Formula	Space group	Case	Functional	Remark	Result
Ba0.1Be0.9O deposited on 4H-SiC	-	-	ML-r2SCAN with hybrid band edges	a learned potential made the glass; this method failed a lab check	electron tunneling barrier 1.62 eV
AuAgSiSe3	P21/c	(010) facet	ML-r2SCAN+rVV10	-	ionization potential 5.77 eV